Surrogate-model predictions

Formula & Theory & Remark & Work of separation W_sep [J/m^2] \\
\hline
Pmmn RuB2(100) on P63/mmc Co(10-11) & estimated r2SCAN+rVV10 & - & 3.98 \\
Fm-3m Ag(100) on Fm-3m Au(100) & estimated r2SCAN+rVV10 & - & 2.78 \\
Pd (001) in contact with Ta-terminated TaB2 (0001) (aluminium diboride structure) & estimated r2SCAN+rVV10 & this method has passed no lab check, and failed one on pairs that react & 5.82 \\
P63/mmc Ti(0001) on I-42d CuGaSe2(101) & estimated r2SCAN+rVV10 & this method failed a lab check: work of separation & 2.66 \\
orthorhombic NiGe (001)/cubic ScPd3 (100) & estimated r2SCAN+rVV10 & - & 3 \\
cubic CoAl (100)/tetragonal ZnF2 (101) & estimated r2SCAN+rVV10 & this method failed a lab check: work of separation & 2.16 \\
cubic PdSb2 (100)/monoclinic Al2O3 (100) & estimated r2SCAN+rVV10 & this method failed a lab check: work of separation & 0.3 \\
RuAl (110) in contact with TiSi-terminated Ti5Si3 (0001) (Mn5Si3 structure) & estimated r2SCAN+rVV10 & this method has passed no lab check, and failed one on pairs that react & 4.21 \\